These calculated values have been blurred a little, so none is exact

Compound  Space group  Case  Theory  Remark  Result
monoclinic HfO2  P21/c  single N atom replacing O immediately neighbouring the C_O substitutional defect  approximate HSE06  a level of C_O–N_O may be missing  energy of the +1/-3 transition below the conduction band bottom 2.21 eV
β-Si3N4  P63/m  titanium replacing a silicon atom beside a C_N substitution  approximate HSE06  -  0/-1 thermodynamic level below the CBM 4.06 eV
α-quartz SiO2  P3221  Sn on Si's site next to interstitial Cu  approximate HSE06  the host may rearrange around Sn_Si–Cu_i(-1)  ε(+1/-1) measured down from the conduction band edge 2.96 eV
CaF2  Fm-3m  single H interstitial adjacent to a single H interstitial  approximate HSE06  -  +2/0 level below the conduction band minimum 5.73 eV